Estimated by a model fitted to DFT

{"compound": "NiSi", "system": "H interstitial, orthorhombic", "method": "estimated r2SCAN", "migration barrier [eV]": 0.57}
{"compound": "GeO2", "space_group": "P3121", "system": "I(i) with charge -1, α-quartz", "method": "ML-r2SCAN", "rate-limiting migration barrier [eV]": 0.45}
{"compound": "zinc-blende AlAs", "system": "+2 state of Ta_i", "method": "ML-predicted r2SCAN", "migration energy [eV]": 1.93}
{"compound": "zinc-blende CdTe", "system": "interstitial Hf atoms, q = +3", "method": "ML-predicted HSE06", "migration enthalpy [eV]": 1.34}
{"compound": "YOF", "space_group": "R-3m", "system": "Sn interstitial in charge state +2, rhombohedral", "method": "ML-estimated r2SCAN", "migration barrier [eV]": 2.06}
{"compound": "Cu2O", "space_group": "Pn-3m", "system": "interstitial Ti atoms in the +4 charge state, cuprite", "method": "estimated HSE06", "migration barrier [eV]": 0.89}
{"compound": "C", "space_group": "Fd-3m", "system": "vacancy-mediated Ca diffusion, diamond-cubic, on C's site, paired with a vacancy of C, charge -4", "method": "surrogate r2SCAN", "long-range migration barrier [eV]": 7.79}
{"compound": "anatase TiO2", "system": "diffusing Se interstitials carrying total charge +6", "method": "ML-estimated r2SCAN", "migration barrier [eV]": 2.24}
{"compound": "Sc2O3", "system": "interstitially diffusing Hf carrying total charge +4, bixbyite", "method": "ML-predicted r2SCAN", "long-range migration barrier [eV]": 2.38}
{"compound": "LiTaO3", "space_group": "R3c", "system": "interstitial Au carrying total charge +2, rhombohedral", "method": "ML-HSE06", "diffusion barrier [eV]": 1.82}
{"compound": "ZrO2", "space_group": "P21/c", "system": "Sn migration by the interstitial mechanism, monoclinic, charge +2", "method": "surrogate r2SCAN", "hopping barrier for long-range diffusion [eV]": 2.4}
{"compound": "TiSi2", "system": "Re(Ti) diffusing via V(Ti), C54", "method": "surrogate r2SCAN", "migration barrier [eV]": 4.73}
{"compound": "HfSiO4", "space_group": "I41/amd", "system": "Cl substituting O and migrating via a O vacancy with charge -1, zircon-type", "method": "ML-predicted r2SCAN", "migration barrier [eV]": 4.46}
{"compound": "rock-salt MgO", "system": "-2 state of the C interstitial", "method": "ML-HSE06", "migration barrier [eV]": 2.21}
{"compound": "Al2O3", "system": "Sb_Al-V_Al pair carrying total charge -1, θ-phase", "method": "ML-estimated r2SCAN", "kinetic barrier to long-range diffusion [eV]": 3.04}
{"compound": "NiSi2", "system": "Ru substituting Si and migrating via a Si vacancy, fluorite-type", "method": "surrogate r2SCAN", "migration barrier [eV]": 2.17}